Surrogate-model predictions

## orthorhombic hafnium dioxide (HfO$_{2}$) (No. 29), pair made of Sr substituting for Hf and Ca substituting for Hf
ML-estimated HSE06 results
E$_{b}$ (energy released on pairing) for $\mathrm{Ca_{Hf}}$′′ + $\mathrm{Sr_{Hf}}^{×}$ ⇌ ($\mathrm{Ca_{Hf}}$-$\mathrm{Sr_{Hf}}$)′′: 0.65 eV

## 4H-carborundum (No. 186), pair made of a Cl interstitial and Br substituting for C
ML-estimated HSE06 results
E$_{b}$ (energy released on pairing) for $\mathrm{Br_{C}}^{•}$ + $\mathrm{Cl_{i}}$′ ⇌ ($\mathrm{Br_{C}}$-$\mathrm{Cl_{i}}$)$^{×}$: 1.28 eV

## cubic yttrium(III) oxide, pair made of a Cu interstitial and Ge substituting for Y
ML-estimated HSE06 results
E$_{b}$ (energy released on pairing) for $\mathrm{Ge_{Y}}^{•}$ + $\mathrm{Cu_{i}}^{••}$ ⇌ ($\mathrm{Ge_{Y}}$-$\mathrm{Cu_{i}}$)$^{•••}$: 0.24 eV

## α-quartz silicon(IV) oxide (No. 154), pair made of P substituting for Si and Ca substituting for Si
estimated HSE06 results
E$_{b}$ (energy released on pairing) for neutral pair from neutral constituents: 5.99 eV

## diamond-cubic Ge (Fd-3m), Zn on Ge's site next to interstitial O
ML-predicted HSE06 results
remark: shallow levels aren't counted
(−/0) charge transition level above the VBM: 0.08 eV

## ZrSiO4 (I41/amd), Li on Si's site next to Mg on Si's site
ML-HSE06 results
E$_{b}$ (energy released on pairing) for $\mathrm{Li_{Si}}$′ + $\mathrm{Mg_{Si}}$′′ ⇌ ($\mathrm{Li_{Si}}$-$\mathrm{Mg_{Si}}$)′′′: 0.09 eV

## α-quartz germanium oxide (No. 152), pair made of a Cr interstitial and Li substituting for Ge
estimated HSE06 results
remark: shallow levels aren't counted
(0/+) charge transition level above the VBM: 2.1 eV

## monoclinic ordered Hf$_{0.5}$Zr$_{0.5}$O$_{2}$ (No. 7), pair made of a Zr vacancy defect and Mg substituting for Hf, ordered arrangement of the alloy atoms
ML-HSE06 results
remark: shallow levels aren't counted
(−/0) charge transition level above the VBM: 1.36 eV

## indium monophosphide (InP), pair made of Zn substituting for In and F substituting for P
ML-estimated HSE06 results
remark: shallow levels aren't counted
(−/+) charge transition level below the CBM: 0.02 eV

## cubic zinc(II) sulfide (ZnS) (No. 216), $\mathrm{v_{Zn}}$-mediated $\mathrm{Nb_{Zn}}$ diffusion, zinc-blende, charge state +1
ML-estimated HSE06 results
migration barrier: 1.75 eV

## elemental silicon (Si), pair made of a Cr interstitial and S at a substitutional site
estimated HSE06 results
remark: shallow levels aren't counted
(0/+) charge transition level above the VBM: 0.97 eV

## aluminium nitride (AlN), pair made of P substituting for N and Be substituting for Al
ML-predicted HSE06 results
remark: shallow levels aren't counted
(0/+) charge transition level below the CBM: 4.21 eV